Learned estimates of DFT results:

Compound; Theory; Remark; Estimated Tauc gap [eV]
amorphous Sb38Ge4Se55Te3; ML-r²SCAN with HSE06's shift; "a learned potential made the glass; this method failed a lab check"; 1.34
amorphous Ir73B17Zr10 oxide; ML-r²SCAN with HSE06's shift; "a learned potential made the glass; this method failed a lab check"; 3.77